Ac4Ge3O12 in I-43d, Zr on Ac's site
functional: ML-DD-RSH-CAM
remark: further charges may be stable
E(0/1+) - E$_{VBM}$: 6.15 eV

monoclinic LiCaN in P2$_1$/c, monoclinic, Li on the Ca site (LiCa)
functional: ML-DD-RSH-CAM
remark: further charges may be stable
E(0/1+) - E$_{VBM}$: 0.56 eV

orthorhombic ordered Mg$_{0.5}$Zn$_{0.5}$Se in Pna2$_1$, orthorhombic, Al on the Mg site (AlMg)
functional: ML-r2SCAN+rVV10 with HSE06 band edges
remark: further charges may be stable
E(0/1+) - E$_{VBM}$: 3.08 eV

tetragonal calcium molybdate (CaMoO$_4$) in I4$_1$/a, tetragonal, interstitial Cu atom (Cu$_{i}$)
functional: ML-DD-RSH-CAM
remark: further charges may be stable
E(0/1+) - E$_{VBM}$: 4.98 eV

triclinic Rb$_4$Th$_2$(P$_2$Se$_6$)$_3$ in P-1, triclinic, Br on the Se site (BrSe)
functional: ML-HSE06
remark: further charges may be stable
E(0/1+) - E$_{VBM}$: 1.22 eV

cubic ordered Zn$_{0.75}$Cd$_{0.25}$Te in P-43m, cubic, Cd on the Te site (CdTe)
functional: ML-HSE06
remark: further charges may be stable
E(0/1+) - E$_{VBM}$: 1.04 eV

monoclinic ordered Al$_{0.25}$Ga$_{0.75}$N in Cm, monoclinic, N self-interstitial (N$_{i}$)
functional: ML-r2SCAN with HSE06 band edges
remark: further charges may be stable
E(0/1+) - E$_{VBM}$: 2.05 eV

orthorhombic ZnGaON in Pca2$_1$, orthorhombic, Y on the Zn site (YZn)
functional: ML-HSE06
remark: further charges may be stable
E(0/1+) - E$_{VBM}$: 2.68 eV